## KLiV2O6 (C2/c)
ML-r2SCAN results
vib. free energy (50 K): 71.5 meV/atom

## K4Ce3BiSe8 (R-3m)
ML-r2SCAN+rVV10 results
vib. free energy (50 K): 20.0 meV/atom

## Zn2Cr2O5 (Ima2)
ML-r2SCAN+U results
vib. free energy (50 K): 68.9 meV/atom

## AcMgPuO6 (P312)
ML-r2SCAN+U results
vib. free energy (50 K): 60.5 meV/atom

## KMgH3 (Pm-3m)
ML-r2SCAN results
vib. free energy (50 K): 112.0 meV/atom

## Ag3TaTe2Se2 (Cmm2)
ML-r2SCAN+rVV10 results
vib. free energy (50 K): 20.7 meV/atom

## Ra3MnSb2O9 (C2/c)
ML-r2SCAN+U results
vib. free energy (50 K): 52.9 meV/atom

## Na3Y2BiSe6 (C2/m)
ML-r2SCAN+rVV10 results
vib. free energy (50 K): 23.2 meV/atom

## BaCr2P2 (I4/mmm)
ML-r2SCAN results
vib. free energy (50 K): 36.4 meV/atom

## TiSbCO5 (Cmce)
ML-r2SCAN+U results
vib. free energy (50 K): 87.4 meV/atom

## Na3AgSn4Au4Se12 (P-1)
ML-r2SCAN results
vib. free energy (50 K): 20.2 meV/atom

## Pt2GaNbO8 (Cmmm)
ML-r2SCAN results
vib. free energy (50 K): 73.4 meV/atom

## Hf5Mn2Co2S10 (P3m1)
ML-r2SCAN results
vib. free energy (50 K): 37.8 meV/atom

## BeInSSe (R3m)
ML-r2SCAN+rVV10 results
vib. free energy (50 K): 43.0 meV/atom

## Na3SbSeS3 (R3c)
ML-r2SCAN+rVV10 results
vib. free energy (50 K): 29.8 meV/atom

## BaMgNi(AsS4)2 (P-1)
ML-r2SCAN+U results
vib. free energy (50 K): 39.4 meV/atom

## CaNb5 (P-1)
ML-r2SCAN results
vib. free energy (50 K): 27.5 meV/atom

## BaNiO2 (P3121)
ML-r2SCAN+U results
vib. free energy (50 K): 50.0 meV/atom

## SmGd7Cu4O16 (P3m1)
ML-r2SCAN+U results
vib. free energy (50 K): 53.9 meV/atom

## Bi2Ge3Se6 (R-3m)
ML-r2SCAN+rVV10 results
vib. free energy (50 K): 18.2 meV/atom

## SrZrRuO5 (C2/c)
ML-r2SCAN results
vib. free energy (50 K): 62.2 meV/atom

## Sr2Ti3O8 (R-3m)
ML-r2SCAN results
vib. free energy (50 K): 64.0 meV/atom

## Cs4MgZnIn4Hg3Te13 (C2/c)
ML-r2SCAN+rVV10 results
vib. free energy (50 K): 13.8 meV/atom

## ZrNi2Ge2 (I4/mmm)
ML-r2SCAN results
vib. free energy (50 K): 32.9 meV/atom